| Compound | Symmetry | Case | Functional | Remark | Result |
|---|---|---|---|---|---|
| a-Al₀.₅₈Ga₀.₁₈Si₀.₁₅Zn₀.₀₉O₁.₅₃ | - | - | ML-r2SCAN | a learned potential made the glass | static dielectric constant 8.5 |
| LaNi₄Sn₁₂ | Pmm2, #25 | - | ML-r2SCAN | - | ΔHf -0.18 eV atom⁻¹ |
| W(110) on La2O3(0001) (A-type sesquioxide structure) | - | - | ML-r²SCAN+rVV10 with HSE06 band edges | - | Schottky barrier height for electrons 1.45 eV |
| rhenium (Re) | P6₃/mmc, #194 | dilute Mn dopant | ML-r2SCAN | - | ΔH_sol (elemental solute reference) 0.22 eV |
| zircon-structured yttrium orthovanadate (110) with a bismuth(0001) overlayer | - | - | ML-r²SCAN+rVV10 with HSE06 band edges | - | Schottky barrier height for electrons 0.35 eV |
| AlBi₂CoO₆ | I4₁/a, #88 | - | ML-r²SCAN+U | - | ΔHf -1.76 eV atom⁻¹ |
| B₂Y₃ | P4/mbm, #127 | - | ML-r2SCAN | - | ΔHf -0.24 eV atom⁻¹ |
| Bi2Ti3O9 | Imm2 | - | ML-r2SCAN | - | ΔHf -2.60 eV atom⁻¹ |
| HfCu12Sn9Te3Au4 | R3 | - | ML-r2SCAN | - | K0 89 GPa |
| Sn in Ti at 700 K | - | - | ML-r2SCAN | - | Gibbs free energy of grain boundary segregation -0.23 eV |
| NaNd₂O₆Pu | P2₁/c, #14 | - | ML-r2SCAN | without LO-TO splitting | maximum zone-center phonon frequency (no LO-TO splitting) 628 cm^-1 |
| ordered Ba₁.₅Sr₁.₅LaGaIr₂O₁₂ | Fddd, #70 | - | ML-r²SCAN and HSE06 | - | ε(0) 29.0 |
| solid solution of arsenic in tungsten at a temperature of 750 K | - | - | ML-r2SCAN | - | Gibbs free energy of grain boundary segregation -1.84 eV |
| Sb₃Y/a-Al₂O₃ | - | - | ML-r2SCAN | a learned potential made the glass; this method failed a lab check | metal gate effective work function 4.03 eV |
| ordered Cs₀.₅Na₀.₅MgAsS₄ | P-1, #2 | - | ML-r²SCAN+rVV10 | - | ΔHf -0.90 eV atom⁻¹ |
| two-layer CaSeO₃ slab | - | - | ML-r²SCAN+rVV10 | this method failed a lab check | work of separation W_sep 0.311 J/m² |